Values estimated by a neural network for known or invented materials:

According to ML-r²SCAN, C54 RuAl2 has a static relative permittivity of 45. At the ML-r2SCAN and r2SCAN+rVV10 level, MgAl2S4 (I-4) shows a static relative permittivity of 7. According to ML-r²SCAN, ordered Sr0.5Ba0.5F2 (I41/a) has a static relative permittivity of 9. At the ML-HSE06 level, LaLu3O6 (Ia-3) shows a static relative permittivity of 15. According to ML-r²SCAN, Ra3NaBi2ClO8 (Pca21) has a static relative permittivity of 17. According to ML-r2SCAN+U and HSE06, K2CdNiF6 (Fm-3m) has a static relative permittivity of 8. According to ML-HSE06, Mg3(AsS4)2 (R-3m) has a static relative permittivity of 9. According to ML-r²SCAN, Ac2LaYBe4O10 (P21/c) has a static relative permittivity of 24. At the ML-HSE06 level, C11H13NO2 (P-6) shows a static relative permittivity of 3.6. At the ML-r2SCANh level, Na3GeTe3 (P21/c) shows a static relative permittivity of 12. At the ML-r2SCAN+U level, LiBa4IrS2O12 (P4/mmm) shows a static relative permittivity of 16. At the ML-HSE06+D3 level, thulium gallium garnet (Tm3Ga5O12) shows a static relative permittivity of 13. According to ML-r²SCAN, Tl2HfF6 (C2/c) has a static relative permittivity of 19. According to ML-r²SCAN, CaTi2O2N2 (R3c) has a static relative permittivity of 76. At the ML-r2SCANh level, CaBiNbO5 (P21) shows a static relative permittivity of 23. At the ML-r²SCAN level, MgCa(O2)2 (C2/m) shows a static relative permittivity of 9. According to ML-r2SCAN+U and HSE06, MgCoF4 (P-1) has a static relative permittivity of 6.0. At the ML-HSE06 level, Na16In4SiTe6Se6 (P-1) shows a static relative permittivity of 13. At the ML-r²SCAN level, SnSi3 (C2) shows a static relative permittivity of 14. According to ML-r2SCAN+U and HSE06, TiN2O7 (Fdd2) has a static relative permittivity of 9. According to ML-r2SCANh, InTaCl3 (R-3) has a static relative permittivity of 12. According to ML-r2SCAN+rVV10, K2CeMgS4 (P2/m) has a static relative permittivity of 14. According to ML-r²SCAN, SbPO4 (P21/m) has a static relative permittivity of 17. At the ML-r2SCAN and r2SCAN+rVV10 level, Mg4CaTe5 (P3m1) shows a static relative permittivity of 8.